Estimated by a model fitted to DFT

| Compound | Space group | Case | Method | Result |
|---|---|---|---|---|
| diamond-cubic Ge | Fd-3m | Be on Ge's site next to In on Ge's site | estimated HSE06 | binding energy Eb for (Be_Ge-In_Ge)²⁻ formed from Be_Ge²⁻ + In_Ge⁻ + h⁺ (energy cost of separating the pair) -0.21 eV |
| rutile SnO2 | P4_2/mnm | C–W complex (CO–WSn) | estimated HSE06 | binding energy Eb for neutral defects (energy cost of separating the pair) 2.58 eV |
| wurtzite GaN | P63mc | Br on N's site next to Mg on Ga's site | ML-HSE06 | binding energy Eb for (Br_N-Mg_Ga)⁺ formed from Br_N²⁺ + Mg_Ga⁻ (energy cost of separating the pair) 1.34 eV |
| bixbyite In2O3 | Ia-3 | Li on In's site next to Zn on In's site | ML-estimated HSE06 | binding energy Eb for (Li_In-Zn_In)²⁺ formed from Li_In⁺ + Zn_In⁺ (energy cost of separating the pair) 0.83 eV |
| hexagonal GeO2 | - | As–Ca complex (AsO–CaGe) | ML-estimated HSE06 | binding energy Eb for (As_O-Ca_Ge)⁺ formed from As_O⁺ + Ca_Ge⁰ (energy cost of separating the pair) 4.56 eV |
| zircon-type HfSiO4 | - | Ta–vacancy complex (TaHf–VHf) | ML-predicted HSE06 | binding energy Eb for neutral defects (energy cost of separating the pair) 3.57 eV |
| cubic GaSb | - | In–Ti complex (InGa–TiGa) | ML-estimated HSE06 | binding energy Eb for neutral defects (energy cost of separating the pair) 0.01 eV |
| rutile (TiO2) | - | C–N complex (C_i–N_i) | ML-estimated HSE06 | binding energy Eb for (C_i-N_i)⁷⁺ formed from C_i⁴⁺ + N_i³⁺ (energy cost of separating the pair) -0.12 eV |